Machine-learning estimates for known or invented materials

orthorhombic Hf3CoN (Cmcm, No. 63), neutral V_N, N-rich growth conditions by ML-r2SCAN -> E_f 4.53 eV
tetragonal ScTiRh (P4/nmm, No. 129), neutral V_Rh, Rh-rich growth conditions by ML-r2SCAN -> E_f 2.99 eV
rhombohedral Y3O3Te (R-3, No. 148), neutral V_O, O-rich growth conditions by ML-r2SCAN -> E_f 6.49 eV
trigonal Tl3Zn2PdF9 (P-3m1, No. 164), neutral V_Tl, Tl-rich growth conditions by ML-r2SCAN -> E_f 2.27 eV
triclinic Ni2Pt3 (P-1, No. 2), neutral V_Pt, Pt-rich growth conditions by ML-r2SCAN -> E_f 1.31 eV
monoclinic Rb4SnO4 (P2_1/c, No. 14), neutral V_Rb, Rb-rich growth conditions by ML-r²SCAN+rVV10 -> E_f 3.55 eV
LaAg2In (Fm-3m), neutral In vacancy, In-rich by ML-r2SCAN -> E_f 2.22 eV
cubic RuAl (Pm-3m, No. 221), neutral V_Al, Al-rich growth conditions by ML-r2SCAN -> E_f 4.40 eV